Crystal & Symmetry & Case & Theory & Median speed (heat carriers) [km/s] \\
\hline
P2C3Se4S6O12 & Amm2 & at 300 K & ML-r²SCAN+rVV10 & 1.65 \\
Y5GaS9 & P-1 & at 300 K & ML-r²SCAN+rVV10 & 2.59 \\
KScCdSe3 & P-1, No. 2 & at 300 K & ML-r²SCAN+rVV10 & 1.73 \\
Li2Al2GeS6 & Fdd2, No. 43 & at 300 K & ML-DFT (r2SCAN) & 2.40 \\
MgRu2O6 & P42/mnm, No. 136 & at 300 K & ML-DFT (r2SCAN) & 3.90 \\
Dy2NSeF & C2/m & at 300 K & ML-DFT (r2SCAN) & 2.12 \\
CaCoNbO6 & P312 & at 300 K & ML-r²SCAN+U & 3.07 \\
Li2La2Sn4H3N7 & Cmc21 & at 300 K & ML-DFT (r2SCAN) & 2.49 \\
BiGaSeS2 & P21/m, No. 11 & at 300 K & ML-r²SCAN+rVV10 & 1.56 \\
CdSO4 & Pnma, No. 62 & at 300 K & ML-r²SCAN+U & 2.08 \\
Tm2MnBi2Cl2O6 & I4/mmm, No. 139 & at 300 K & ML-r²SCAN+U & 2.13 \\
BaSr3Ge4Te8 & Pna21 & at 300 K & ML-r²SCAN+rVV10 & 1.44 \\
Be2GdRuO6 & P21/c & at 300 K & ML-DFT (r2SCAN) & 3.26 \\
AgCoPdO4 & Imma & at 300 K & ML-r²SCAN+U & 2.56 \\
Ac2Ga3I2O6 & P4/nmm & at 300 K & ML-DFT (r2SCAN) & 1.97 \\
SrPb2V2O8 & Pm & at 300 K & ML-DFT (r2SCAN) & 1.74 \\